Neural-network predictions:

| Crystal | Space group | System | Functional | Remark | Result |
|---|---|---|---|---|---|
| interface of In$_{0.625}$Ga$_{0.375}$As$_{0.375}$P$_{0.625}$ with GaAsSb (93.75% Sb) on InP(001) | - | - | ML-HSE06 with spin–orbit coupling | this method failed a lab check | valence band discontinuity ΔE$_{v}$ (positive if higher in In$_{0.625}$Ga$_{0.375}$As$_{0.375}$P$_{0.625}$) -0.96 eV |
| (10-110) rhombohedral ScDyZn$_{3}$S$_{6}$ surface | No. 167 | from the bulk band edges | ML-r2SCAN+rVV10 | 4f levels left out | ionization energy 6.26 eV |
| orthorhombic Nb$_{2}$Ra$_{5}$O$_{10}$ | No. 36 | - | ML-r2SCAN | - | effective mass of a hole (m*$_{h}$) 10.6 m₀ |
| tetragonal PdNa$_{2}$H$_{4}$ | No. 123 | - | ML-r2SCAN | - | effective mass of a hole (m*$_{h}$) 1.78 m₀ |
| cubic aluminum | No. 227 | Se in dilute solid solution | ML-r2SCAN | - | dissolution energy from the elemental solute 0.78 eV |
| (0 0 1) triclinic Ti$_{3}$O$_{5}$F surface | No. 2 | - | ML-r2SCAN+U | - | surface energy γ 0.82 J m⁻² |
| (0 1 0) triclinic C$_{26}$H$_{27}$NO$_{4}$ surface | No. 1 | from the bulk band edges | ML-HSE06 | - | ionization energy 5.70 eV |
| (0 0 1) orthorhombic Ru$_{2}$Mo$_{3}$ surface | No. 63 | - | ML-r2SCAN+rVV10 | - | surface energy γ 2.94 J m⁻² |